Estimated by a model fitted to DFT

[estimated HSE06] HfO2 (Pca21), In replacing a Hf atom next to Ti at a Hf site: binding energy (positive if they attract) (In_Hf(-1) + Ti_Hf(-1) → In_Hf–Ti_Hf(-2)) = -0.1 eV
[surrogate HSE06] C-type Y2O3, Mn_i defect as a nearest neighbour of one C atom in place of a host O atom: pair binding energy at total charge +8 = -2.36 eV
[ML-estimated HSE06] 4H-SiC (P63mc), nearest-neighbor pair of an extra, interstitial Na atom and Be on the Si site: binding energy (positive if they attract) (Fermi level at mid-gap) = 1.7 eV
[ML-estimated HSE06] α-Al2O3 (R-3c), Mg-on-Al substitution directly beside Mn occupying one Al site (remark: shallow levels aren't counted): E(+2/+1) − E_VBM = 0.25 eV
[ML-HSE06] α-quartz SiO2 (P3221), C_Si-Li_i pair: binding energy with pair and constituents neutral = 1.89 eV
[ML-estimated HSE06] InP, diffusing S interstitials in the +2 charge state, zinc-blende: migration energy = 1.38 eV
[ML-HSE06] zinc-blende SiGe (F-43m), extra N atom between lattice sites as a nearest neighbour of P occupying one Si site, an ordered alloy: binding energy when E_F lies at the conduction band's bottom = 0.71 eV
[surrogate HSE06] rock-salt MgO, Ag on Mg's site next to P on Mg's site: binding energy evaluated at the valence band's top = -0.27 eV
[ML-HSE06] fluorite CaF2, Ge-on-Ca substitution with an extra F atom between lattice sites as its nearest neighbour (remark: shallow levels aren't counted): thermodynamic +2/+1 level above the valence band = 0.66 eV
[estimated HSE06] tetragonal GeO2, C on Ge's site next to interstitial Mn (remark: shallow levels aren't counted): charge transition level (+2/+1) below the conduction band minimum = 1.54 eV
[ML-predicted HSE06] diamond-cubic Ge (Fd-3m), vacancy of Ge next to interstitial vanadium (V, which isn't a vacancy) (remark: shallow levels aren't counted): ε(+/-) − Ev = 0.09 eV
[estimated HSE06] HfZrO4 (Pc), vacancy of Hf next to a vacancy of Hf, an ordered alloy (remark: shallow levels aren't counted): energy of the -2/-3 transition above the valence band top = 2.04 eV